Surrogate-model predictions

When cubic Laves phase YNi2(110)/tetragonal Ba4As2O(001) is calculated with ML-estimated r2SCAN+rVV10 (remark: this method failed a lab check: work of separation), the ideal work of separation (W_sep) is 1.5 J/m².
We ran ML-estimated r2SCAN+rVV10 on D019 Ti3Al(10-10)/α-Ga(100) and found that its ideal work of separation (W_sep) is 3.04 J/m².
When orthorhombic Zr2Se(100)/trigonal CaZn2P2(0001) is calculated with ML-estimated r2SCAN+rVV10 (remark: this method failed a lab check: work of separation), the ideal work of separation (W_sep) is 1.06 J/m².
We ran ML-estimated r2SCAN+rVV10 on the interface between Nb(110) and MoB2(10−14) (rhombohedral MoB2 structure) (remark: this method has passed no lab check, and failed one on pairs that react) and found that its separation work is 5.09 J/m².
When tetragonal Y2BiO2(001)/orthorhombic WP2(010) is calculated with ML-estimated r2SCAN+rVV10, the ideal work of separation (W_sep) is 2.35 J/m².
We ran ML-estimated r2SCAN+rVV10 on rhombohedral KYS2(0001)/orthorhombic YF3(101) and found that its ideal work of separation (W_sep) is 0.34 J/m².
When hexagonal Cr2AlC(0001)/hexagonal WSe2(0001) is calculated with ML-estimated r2SCAN+rVV10 (remark: this method failed a lab check: work of separation), the ideal work of separation (W_sep) is 1.54 J/m².
We ran ML-estimated r2SCAN+rVV10 on tetragonal CoGa3(111)/orthorhombic Sn2S3(001) (remark: this method failed a lab check: work of separation) and found that its ideal work of separation (W_sep) is 0.63 J/m².